{"compound": "Ta-Ir-Al compound Ta₄Ir₅Al", "space_group": "P2/m", "method": "ML-r2SCAN", "shear modulus [GPa]": 116}
{"compound": "cation-ordered wurtzite Zn₃WN₄", "system": "pair of W_Zn and Zn_W antisite defects, charge: 0", "method": "ML-r2SCAN", "total energy change on exchanging the positions of two nearby atoms [eV]": 5.2}
{"compound": "V(110) on an α-cristobalite-structured SiO₂(001) substrate", "method": "ML-r²SCAN+rVV10 with HSE06 band edges", "electron Schottky barrier [eV]": 2.9}
{"compound": "Ce-Sc compound Ce₅Sc₃", "space_group": "P4/mmm", "method": "ML-r2SCAN", "shear modulus [GPa]": 26}
{"compound": "Ba6PdAg2Au", "space_group": "P21/c", "system": "(010) surface", "method": "ML-RPBE", "E_ads(O) from RPBE [eV]": -2.0}
{"compound": "La₃NSe₃", "space_group": "C2/m", "method": "ML-r²SCAN+rVV10", "predicted VBM–CBM gap [eV]": 1.7}
{"compound": "Co3PtS8", "space_group": "F-43m", "method": "ML-r2SCAN", "bulk modulus K [GPa]": 91}
{"compound": "InSe(0001) (R3m) on WSe₂(0001) (P6₃/mmc)", "method": "ML-r²SCAN+rVV10", "remark": "this method failed a lab check", "work of separation (WoS) [J m-2]": 0.3}
{"compound": "MgV₂O₆(201) (C2/m) covered by Zn₃P₂(101) (P4₂/nmc)", "method": "ML-r²SCAN+rVV10 with HSE06 band edges", "valence band lineup (Zn₃P₂ measured from MgV₂O₆) [eV]": 3.4}
{"compound": "amorphous SiO2/HfO2 with an oxide layer of 50% In and 50% Mg", "method": "ML-r2SCAN", "remark": "a learned potential made the glass; this method failed a lab check; the HfO2 is largely crystalline", "ΔVth [V]": -0.27}
{"compound": "HfTa₂O₇ (hafnium tantalum oxide)", "space_group": "P2₁2₁2₁", "system": "(001) surface", "method": "ML-RPBE", "E_ads(H) from RPBE [eV]": 0.6}
{"compound": "melt-quenched amorphous 32.2La₂O₃–33.1Al₂O₃–34.7SiO₂ (mol%)", "method": "an ML model of a learned potential", "volumetric mass density [g cm⁻³]": 4.3}
{"compound": "Ni₅Ge₃(100) (C2) on NbRh₃(111) (Pm3̄m)", "method": "ML-r²SCAN+rVV10", "remark": "this method failed a lab check", "work of separation (WoS) [J m-2]": 4.1}
{"compound": "PdTh₇O₁₆ (palladium thorium oxide)", "space_group": "Fm3̄m", "system": "(221) surface", "method": "ML-r2SCAN", "surface formation energy [J m-2]": 1.2}
{"compound": "Nb-W-Mn compound Nb₄W₃Mn", "space_group": "P4/mmm", "method": "ML-r2SCAN", "shear modulus [GPa]": 75}
{"compound": "AgCuGaAlS₄", "space_group": "I4̄", "system": "iodine replacing sulfur (I_S)", "method": "an ML model of the study of a defect (r²SCAN+rVV10, against HSE06's band edges)", "remark": "further charges may be stable", "defect formation energy (DFE) with EF at the center of the band gap, under defect-favoring growth conditions [eV]": 1.8}
{"compound": "Y-Co-Ni compound Y₃CoNi", "space_group": "C2/m", "system": "(101̄) surface", "method": "ML-r2SCAN", "r2SCAN Ead(CO) [eV]": -2.9}
{"compound": "P", "space_group": "Cmce", "system": "dilute Sn solute", "method": "ML-r²SCAN+rVV10", "dissolution energy from the elemental solute [eV]": 0.9}
{"compound": "amorphous Si98Sr2 oxynitride with 13% N", "method": "ML-HSE06", "remark": "a learned potential made the glass", "predicted E_gap (incl. tail states) [eV]": 5.0}
{"compound": "MnTaAs₂S₆", "space_group": "Cmc2₁", "method": "ML-r²SCAN+rVV10", "E_f [eV per atom]": -0.6}
{"compound": "Al-Cu-Sn-Au compound Al₆Cu₂Sn₃Au₄", "space_group": "P3̄", "method": "ML-r2SCAN", "average linear thermal expansion coefficient at 300 K [×10⁻⁶ K⁻¹]": 14}
{"compound": "RbLiAc₂F₈ (rubidium lithium actinium fluoride)", "space_group": "Cmce", "method": "ML-r2SCAN", "hole mass [m_0]": 9}
{"compound": "Mg3Sn on amorphous ZrO2", "method": "ML-r2SCAN", "remark": "a learned potential made the glass", "work of separation with slabs frozen at the interface geometry [J m-2]": 1.9}
{"compound": "InP₀.₅₆₂₅As₀.₄₃₇₅/Al₀.₇₅In₀.₂₅Sb heterostructure (substrate: GaSb(001))", "method": "ML-HSE06 + spin-orbit coupling", "remark": "this method failed a lab check", "valence band lineup (InAs₀.₄₃₇₅P₀.₅₆₂₅ measured from In₀.₂₅Al₀.₇₅Sb) [eV]": -0.5}